According to ML-DFT-r2SCAN, cubic MnCu3 (space group Pm-3m, #221) (remark: without LO-TO splitting) has a highest-frequency Γ mode without LO–TO splitting of 248 1/cm.

At the ML model of the study of adsorption in HSE06 (starting from r2SCAN+rVV10's structures) level, the (010) orthorhombic In2Al3P3S3 surface (space group Pmm2, #25) shows an Ead of H using HSE06 of 0.2 eV.

According to ML-r2SCAN+rVV10 with HSE06 band edges, Pmmn Cu3Al(001) on P-3m1 CaZn2P2(10-11) (remark: this method failed a lab check) has an electron injection barrier of 0.9 eV.

According to ML-r2SCAN+rVV10, amorphous B56Al24Si20 oxide (remark: a learned potential made the glass) has a density of 2.1 g/cm³.

At the ML-r2SCAN+rVV10 level, monoclinic Zn10Cu2Te3S8 (space group Cm, #8) shows a predicted bandgap energy of 1.1 eV.

According to ML-r2SCAN+rVV10, Pm-3m Ba3SnO(100) on F-43m GaAs(100), fit 2 (remark: this method failed a lab check) has an ideal work of separation (W_sep) of 1.6 J/m².

At the ML-BEEF-vdW, on RPBE's structures level, the (110) tetragonal ZrTaB2 surface (space group I4mm, #107) shows an energy of adsorption Ead of hydrogen at the BEEF-vdW level of -0.9 eV.

According to ML-r2SCAN with HSE06 band edges, TaPd2/CdSe (10-10) (remark: this method failed a lab check) has an electron injection barrier of -0.1 eV.

According to ML-DFT-r2SCAN, NdMnAl (space group P4/nmm) has an intrinsic resistivity at 300 K of 104 μΩ cm.

At the ML-r2SCAN+rVV10 level, a Pt (111)/LaAlO3 (10−14) stack (remark: this method failed a lab check) shows a separation work of 1.3 J/m².

According to ML-DFT-HSE06, tetragonal Na2HgSiSe4 (space group I-4, #82) has a predicted bandgap energy of 2.5 eV.

According to ML-DFT-r2SCAN, AgAu in contact with a-SiO2 (remark: a learned potential made the glass; this method failed a lab check) has an effective metal work function of 4.2 eV.

At the ML-DFT-r2SCAN level, the (100) orthorhombic Cs2CuF4 surface (space group Cmce, #64) (from the bulk band edges) shows a valence band maximum below the vacuum level of 4.3 eV.

At the ML-DFT-r2SCAN level, the (0001) hexagonal SrCo2In9 surface (space group P6/mmm, #191) shows an E_vac − EF of 3.7 eV.

According to ML-DFT-r2SCAN, Si0.86Sr0.14OxNy glass (N/(N+O) = 0.38) (remark: a learned potential made the glass) has a formation energy of -2.2 eV per atom.

According to ML-r2SCAN+rVV10, C10H14 (space group P21/c) has an E_form of -0.1 eV per atom.

At the ML-DFT-r2SCAN level, triclinic Zn4Ga4Ir4Ru3Rh (space group P1, #1) shows an E_form of -0.3 eV per atom.

At the ML-DFT-r2SCAN level, ZrMo2/3C-SiC (001) shows an interfacial energy γ of 1.6 J/m².

According to ML-r2SCAN+rVV10 with HSE06 band edges, Ir on Te's site in CaIrTeO6 (space group P21212) (in the growth that favours it most) (remark: further charges may be stable) has a formation energy with the Fermi level at midgap of 1.1 eV.

According to ML-r2SCAN with HSE06's shift, As25Se37Si38 glass (remark: a learned potential made the glass; this method failed a lab check) has a predicted optical band gap (Tauc) of 1.8 eV.

At the ML-DFT-r2SCAN level, tetragonal Hf2Os4SnSi (space group P4/mmm, #123) shows a predicted bandgap energy of 0.2 eV.

At the ML-r2SCAN+rVV10 with HSE06 band edges level, monolayer MoSe2 on TaSe2 (remark: this method failed a lab check) shows an electron injection barrier of 1.6 eV.

At the ML-DFT-r2SCAN level, V_O⁰ in tetragonal lead(II) titanate (space group I4/m, #87) (O-rich chemical potentials) shows an E_form of 4.6 eV.

According to ML-DFT-r2SCAN, K3Ag2MgF9 (space group P4/mmm) has an E_form of -2.5 eV per atom.